Estimates, from a fitted model

If I recall correctly, ZnBrF has an ML-estimated elastic stiffness constant C12 of 22 GPa. If I recall correctly, Mg$_{0.93}$Mn$_{0.07}$O$_{2}$H$_{2}$ has an ML-estimated elastic constant C33 of 49.5 GPa. If I recall correctly, hexagonal Cu$_{3.09}$Ta$_{1.91}$AlC$_{4}$ (P6$_{3}$/mmc) has an ML-estimated hardness of 3.06 GPa. If I recall correctly, Y$_{0.992}$Sm$_{0.008}$Sb$_{0.994}$P$_{0.006}$O$_{4}$ has an ML-estimated bulk modulus B of 150 GPa. If I recall correctly, Mn0.98Mg0.01Ca0.007Ba0.003CO3 has an ML-estimated C_13 of 75 GPa. If I recall correctly, V3Co2Se2S3 has an ML-estimated energy gap of 0.01 eV. If I recall correctly, Tl2InAgBr6 (Fm-3m) has an ML-estimated energy gap of 2.2 eV. If I recall correctly, MnAu$_{2}$Ga has an ML-estimated hardness of 1.58 GPa. If I recall correctly, cubic Pt$_{0.3}$Co$_{0.95}$Ge (P2$_{1}$3) has an ML-estimated Debye temperature of 290 kelvins. If I recall correctly, AgPTe$_{2}$ has an ML-estimated lattice part of the thermal conductivity of 1.36 W/(m K). If I recall correctly, WLi$_{2}$ZrO$_{6}$ has an ML-estimated coefficient of thermal conductivity of 3.38 W/(m K). If I recall correctly, MgGa$_{4}$Ba$_{2}$Se$_{8}$S has an ML-estimated highest Γ-point phonon frequency of 50.6 meV.